{"formula": "a-Y₀.₄₁Ta₀.₃₃Si₀.₂₆O₁.₃₅N₀.₄", "xc": "an ML model of a learned potential", "density [g/cm^3]": 5.75}
{"formula": "In₁₄Zn₁₀MnTi₅Sr₂", "sg": "#160", "xc": "ML-r2SCAN", "estimated band gap [eV]": 0.00}